- Al-doped Ru at 900 K: ML-DFT (r2SCAN) GB segregation free energy -0.4 eV
- Li-doped Au at 550 K: ML-DFT (r2SCAN) GB segregation free energy -0.1 eV
- K in Pt at 450 K: ML-DFT (r2SCAN) GB segregation free energy -1.3 eV
- S-doped Ta at 750 K: ML-DFT (r2SCAN) GB segregation free energy -2.3 eV
- Bi-doped Cu at 900 K: ML-DFT (r2SCAN) GB segregation free energy -1.0 eV
- H-doped Cu at 800 K: ML-DFT (r2SCAN) GB segregation free energy -0.2 eV
- N in Co at 550 K: ML-DFT (r2SCAN) GB segregation free energy -0.6 eV
- Mo-doped Ir at 400 K: ML-DFT (r2SCAN) GB segregation free energy -0.2 eV
- Ti in Pt at 400 K: ML-DFT (r2SCAN) GB segregation free energy 0.0 eV
- Ga in Au at 550 K: ML-DFT (r2SCAN) GB segregation free energy -0.3 eV
- Tl-doped Cu at 700 K: ML-DFT (r2SCAN) GB segregation free energy -0.7 eV
- Au-doped Al at 800 K: ML-DFT (r2SCAN) GB segregation free energy -0.4 eV